Within ML-r2SCAN with HSE06's shift, Si₂₂.₈Ge₁₁.₈Zr₁.₁O₅₀.₂N₁₄.₁ glass (remark: a learned potential made the glass; this method failed a lab check) is found to have a predicted band gap energy by the Tauc method of 4.6 eV. Si₂₇.₄Al₁₅.₄O₁₅.₄N₄₁.₇ glass was studied in ML-r2SCAN with HSE06's shift (remark: a learned potential made the glass; this method failed a lab check), where its predicted band gap energy by the Tauc method equals 4.8 eV. amorphous Ni44Hf37Mg19 oxide was studied in ML-r2SCAN with HSE06's shift (remark: a learned potential made the glass; this method failed a lab check), where its predicted band gap energy by the Tauc method equals 4.7 eV. amorphous Si55Ni25B20 oxide was studied in ML-r2SCAN with HSE06's shift (remark: a learned potential made the glass; this method failed a lab check), where its predicted band gap energy by the Tauc method equals 5.4 eV. Se-In-Te glass (34 at.% In and 22 at.% Te, balance Se) was studied in ML-r2SCAN with HSE06's shift (remark: a learned potential made the glass; this method failed a lab check), where its predicted band gap energy by the Tauc method equals 1.1 eV. Within ML-r2SCAN with HSE06's shift, Mg-Ta-O glass (cation ratio Mg:Ta = 79:21) (remark: a learned potential made the glass; this method failed a lab check) is found to have a predicted band gap energy by the Tauc method of 5.0 eV. Within ML-r2SCAN with HSE06's shift, hafnium boron silicon oxide glass (Hf₀.₄₇B₀.₃Si₀.₂₃O₁.₈₅) (remark: a learned potential made the glass; this method failed a lab check) is found to have a predicted band gap energy by the Tauc method of 5.9 eV. Ta₂₄.₈Si₆.₂O₅₇.₉N₁₁ glass was studied in ML-r2SCAN with HSE06's shift (remark: a learned potential made the glass; this method failed a lab check), where its predicted band gap energy by the Tauc method equals 3.9 eV.